Estimates, from a fitted model

ML-estimated band-gap energy [electron volts]:
ordered Al<sub>0.5</sub>Ga<sub>0.5</sub>RbTe<sub>2</sub>: 1.90
BaZrS<sub>0.47</sub>Se<sub>2.53</sub> [Pnma, no. 62]: 1.33
zinc mercury telluride (Zn<sub>0.88</sub>Hg<sub>0.12</sub>Te): 1.64
I2TeSeOCl2: 1.61
sodium chloride (NaCl<sub>2</sub>): 3.81
barium aluminum silver selenide (Ba<sub>4</sub>AlAgSe<sub>6</sub>): 2.65
Tb<sub>3</sub>Si<sub>2</sub>S<sub>8</sub>Br: 2.89
GaN<sub>0.89</sub>As<sub>0.11</sub>: 2.39
gadolinium indium aluminum sulfide (GdIn<sub>2.94</sub>Al<sub>0.06</sub>S<sub>6</sub>): 1.25
lithium strontium samarium oxide (LiSrSm<sub>5</sub>O<sub>9</sub>): 4.95
Na1.92Zn0.9604Cd0.0196Ge0.18Si0.85Se4: 2.73
K3Rb6Sr3As5: 1.07
strontium zinc phosphide (Sr<sub>2</sub>ZnP<sub>2</sub>) [Cmc2<sub>1</sub>, no. 36]: 1.69
nickel iron oxide (Ni<sub>0.9</sub>Fe<sub>0.1</sub>O): 3.72
K2NaScI6: 2.79
Pb<sub>0.45</sub>Ge<sub>0.55</sub>Se: 0.80